Co3Sc4 [#166]
functional: ML-DFT (r2SCAN)
log moment slope with log volume: 3.09

BaCo3Ta2O10H2 [#166]
functional: ML-r²SCAN+U
log moment slope with log volume: 0.05